Estimates, from a fitted model

Columns: ML-estimated mean atomic volume [Å³]; ML-estimated Debye temperature [K]; ML-estimated enthalpy of formation [eV per atom]; ML-estimated melting point [K]
triclinic Co7V6H4O24 (P-1) = 11.06 441 -1.9 1213
LaRh2In intermetallic = 20.2 232 -0.67 1609
MgBe1.94Zn0.06N2 = 7.83 1070 -1.2 1919
tetragonal Mg2SnZn2 intermetallic (P42/mnm) = 20.2 297 -0.19 843
DyBMoO6 = 11.77 420 -2.8 1551
Ca3BAs3 = 24.0 280 -0.9 1448
Ge0.95Sb0.05 = 23.0 326 0.02 846
Ca3Sn5 intermetallic = 27.9 222 -0.58 1086
Ag2H4C2SN2F6 = 12.27 187 -1.0 442
monoclinic Fe2H13NI6Cl2O11 (Cc) = 15.70 197 -0.77 482
potassium sodium gallium fluoride K2NaGaF6 = 13.97 398 -3.1 1237
Mg4V2RuB2O14 = 11.04 542 -2.6 1490
cesium rhodium fluoride CsRhF4 = 16.60 248 -2.3 955
Mg3Pd3Sr2 intermetallic = 23.0 241 -0.54 1071
Ag13O6Re = 15.33 180 -0.27 1129
monoclinic Se3As2S3F12 (P21/c) = 18.16 175 -1.5 345